Compound & Symmetry & Case & Functional & Remark & Result \\
\hline
Rb₂PtCl₆ & Fm3̄m & Mn-for-Pt substitution (Mn_{Pt}) & ML-r²SCAN+rVV10 with HSE06 band edges & further charges may be stable & acceptor ionization energy (-1/0) 2.41 eV \\
La2Pt3AgAl4 & P-4m2 & - & ML-r²SCAN & - & bulk elastic modulus 115 GPa \\
La$_{0.5}$Y$_{0.5}$Al$_{0.75}$Sc$_{0.25}$O$_{3}$/CaSnO$_{3}$ heterojunction on KSbO$_{3}$(001) & - & - & an ML model of a dielectric-dependent hybrid+SOC & this method failed a lab check & CBO (second layer relative to the first layer) -2.35 eV \\
LaMgB & #63 & - & ML-r²SCAN & - & plasma energy ħω_p 4.04 eV \\
LiYSe2 & R-3m & - & ML-r²SCAN & - & electron band mass 0.47 m₀ \\
Sc$_{2}$MnPt$_{3}$Si$_{4}$(011) surface & #25 & - & ML-r²SCAN+rVV10 & - & surface formation energy 1.81 J/m^2 \\
SrSnO$_{3}$/NaSbO$_{3}$ heterojunction on SrTiO$_{3}$(001) & - & - & an ML model of a dielectric-dependent hybrid+SOC & this method failed a lab check & VBO (first layer relative to the second layer) 0.15 eV \\
Cu(111)/CaO(001) & - & - & ML-r²SCAN+rVV10 & this method failed a lab check & interface separation energy 0.86 J/m^2 \\
Nd$_{2}$GeO$_{4}$Se(010) surface & #57 & from the bulk band edges & ML-r²SCAN & 4f levels left out & valence band maximum below the vacuum level 5.41 eV \\
BaIr2GaSn & P4/nmm & (103) surface & ML-r²SCAN & - & surface formation energy 0.98 J/m^2 \\
CsRbMg$_{2}$As$_{2}$ & #99 & - & ML-r²SCAN+rVV10 & - & electron band mass 0.216 m₀ \\
InScO$_{3}$(100) surface & #62 & - & ML-r²SCAN & - & valence band maximum below the vacuum level 6.47 eV \\